Machine-learning estimates, not calculations

formula & theory & remark & result \\
\hline
WC(101̄0) (P6̄m2) on VB₂(101̄2) (P6/mmm) & ML-r²SCAN+rVV10 & - & interface separation energy 4.15 J m⁻² \\
MoB₂(101̄1) (R3̄m) on TiN(100) (Fm3̄m) & ML-r²SCAN+rVV10 & - & interface separation energy 2.62 J m⁻² \\
AuSn(101̄1) (P6₃/mmc) on Ba₂ZnAs₂(010) (Ibam) & ML-r²SCAN+rVV10 & this method failed a lab check: work of separation & interface separation energy 1.16 J m⁻² \\
Rb₂Se(110) (Fm3̄m) on PtO₂(010) (Pnnm) & ML-r²SCAN+rVV10 & - & interface separation energy 1.14 J m⁻² \\
corundum-type Ga₂O₃(112̄0) covered by Pd(001) & ML-r²SCAN+rVV10 & this method failed a lab check: a work of adhesion's change between two substrates & work of interfacial separation per unit area 1.36 J m⁻² \\
V(110) on BaO-ended BaSnO3(001) (cubic perovskite structure) & ML-r²SCAN+rVV10 & this method failed a lab check: a work of adhesion's change between two substrates & work of interfacial separation per unit area 1.48 J m⁻² \\
Ti-terminated CaTiO₃(010) covered by Mo(110) & ML-r²SCAN+rVV10 & this method failed a lab check: a work of adhesion's change between two substrates & work of interfacial separation per unit area 2.04 J m⁻² \\
ZrSi(010) (Cmcm) on Al(111) (Fm3̄m) & ML-r²SCAN+rVV10 & - & interface separation energy 2.14 J m⁻² \\